Estimates for ideal, clean interfaces

compound & functional & remark & separation work [J m-2] \\
\hline
Pm-3m LaZn(110) on Cmcm AgCuS(110) & estimated r²SCAN+rVV10 & this method failed a lab check: work of separation & 2.2 \\
Ba$_{2}$NF(10$\bar{1}$4) covered by Co$_{3}$O$_{4}$(100) & estimated r²SCAN+rVV10 & - & 2.61 \\